Estimates for ideal, clean interfaces

{"compound": "Mo2GaC(10-10)/Ba2PbO4(110) interface", "method": "surrogate r²SCAN+rVV10", "remark": "this method failed a lab check: work of separation", "work of separation W_sep [J m-2]": 1.8}